formula	symmetry	case	method	remark	formation energy of the defect with the Fermi level at mid-gap, under growth conditions that favour it [eV]
La2Zn2O2Te2Se	I-4m2	F on Se's site	an ML model of the study of a defect (r²SCAN, against HSE06's band edges)	further charges may be stable	1.5